Within ML-HSE06 + SOC, In0.625Al0.375As0.8125Sb0.1875/In0.75Al0.25As0.9375Sb0.0625 on GaSb(001) (remark: this method failed a lab check) is found to have a hole barrier from the first layer into the second of 0.05 eV.
Bi2InCa7O2 [I4/mmm] was studied in ML-r2SCAN+rVV10, where its bulk modulus equals 50.9 GPa.
Within ML-r2SCAN, Hg in W at 800 K is found to have a free energy of segregation to grain boundaries of -1.73 eV.
Co6Zr20As21 [P-3m1] was studied in ML-r2SCAN, where its energy of formation equals -1.09 eV/atom.
The neutral selenium vacancy (V(Se)) in Ga3PTe2Se [Cm] (Se-rich) was studied in ML-r2SCAN+rVV10, where its defect formation energy equals 2.00 eV.
amorphous S81Si14Sb5 was studied in ML-HSE06 (remark: a learned potential made the glass), where its predicted gap without tail states equals 3.00 eV.
Al8TiC7 [R-3m] was studied in ML-r2SCAN, where its mean linear thermal expansion at 300 K equals 6.2 ppm/K.
Within an ML model of a learned potential, amorphous Ge26As20Te33Se21 is found to have a density of 4.84 g/cm³.